amorphous Ta0.9Be0.1O2.35 on GaN
functional: ML-r2SCAN with hybrid band edges
remark: a learned potential made the glass; this method failed a lab check
electron barrier: 1.28 eV

junction between Ba$_{0.5}$Sr$_{0.5}$Hf$_{0.25}$Ge$_{0.75}$O$_{3}$ and SrZrO$_{3}$ (substrate: BaSnO$_{3}$(001))
functional: an ML model of a dielectric-dependent hybrid+SOC
remark: this method failed a lab check
hole barrier from the first layer into the second: 0.63 eV

Ac$_{3}$AsSe$_{3}$ (space group No. 161), carriers: holes
functional: ML-HSE06 with spin-orbit coupling where it matters, averaged at 300 K, over all directions
mean hole mass in HSE06: 0.69 mₑ

Ga(010) on MgAl2O4(001) (spinel structure)
functional: ML-r2SCAN+rVV10 with HSE06 band edges
electron barrier: 3.75 eV

a-SiO$_{2}$/a-HfO$_{2}$ (oxide layer: 50% B + 50% Nb)
functional: ML-r²SCAN
remark: a learned potential made the glass; this method failed a lab check; the HfO2 is largely crystalline
threshold shift: -0.192 V

Ni$_{2}$BaSbAs (space group No. 83), (1 1 0)-oriented surface
functional: ML-r²SCAN
work function: 2.84 eV

NpCsSe$_{3}$ (space group No. 221)
functional: ML-HSE
estimated band gap: 0.00 eV

non-crystalline gallium titanium tantalum oxide (Ti/(Ga+Ti+Ta) = 0.35, Ta/(Ga+Ti+Ta) = 0.17)
functional: ML-r²SCAN
remark: a learned potential made the glass
estimated gap with tail states: 3.23 eV

Al$_{3}$Ni$_{4}$Zn$_{2}$ (space group No. 156)
functional: ML-r²SCAN
formation energy: -0.44 eV per atom

Y2Ca3LaCu2Zn4Si6 (space group C2/m), (132) surface
functional: ML-r²SCAN
work function: 3.72 eV

non-crystalline phosphorus tellurium oxide (Te/(P+Te) = 0.45)
functional: ML-r2SCAN+rVV10
remark: a learned potential made the glass
formation energy: -1.72 eV/atom

ThB$_{2}$Ir$_{2}$Ru$_{9}$ (space group No. 99), (0 0 1)-oriented surface
functional: an ML model of the study of adsorption in HSE06 (starting from r2SCAN+rVV10's structures)
adsorption energy of S by HSE06: -2.62 eV